Properties predicted by machine learning for possibly hypothetical materials (not simulated directly).

Calculations on Al4Ga2Ni6O15 [Cm] with ML-r²SCAN+U yield a single-crystal elastic constant C44 of 103.1 GPa.
Calculations on Ti3Sc2Al [P4/mmm] with ML-r²SCAN yield a single-crystal elastic constant C44 of 74.8 GPa.
With ML-r²SCAN, we obtain for VTaFe2Ni2Al2 [P-4m2] a single-crystal elastic constant C44 of 133.3 GPa.
Calculations on Hf4AsMgC2 [I4mm] with ML-r²SCAN yield a single-crystal elastic constant C44 of 68.5 GPa.
With ML-r²SCAN, we obtain for Sr2Pt7O18 [P-1] a single-crystal elastic constant C44 of 68.4 GPa.
Calculations on Sn5PdNi4 [P4/mmm] with ML-r²SCAN yield a single-crystal elastic constant C44 of 47.3 GPa.
With ML-r²SCAN, we obtain for Ca3Ga2Si2 [Immm] a single-crystal elastic constant C44 of 34.2 GPa.
Calculations on Ta8Cu [I4/mmm] with ML-r²SCAN yield a single-crystal elastic constant C44 of 62.6 GPa.
Calculations on RhCu7Al6 [P3m1] with ML-r²SCAN yield a single-crystal elastic constant C44 of 56.9 GPa.
With ML-r²SCAN+rVV10, we obtain for ZrVH2RhO6 [Pc] a single-crystal elastic constant C44 of 69.4 GPa.
Calculations on NaCa3SbO6 [R-3c] with ML-r²SCAN yield a single-crystal elastic constant C44 of 58.9 GPa.
Calculations on Nb2Ru3Ga [P4/mmm] with ML-r²SCAN yield a single-crystal elastic constant C44 of 86.7 GPa.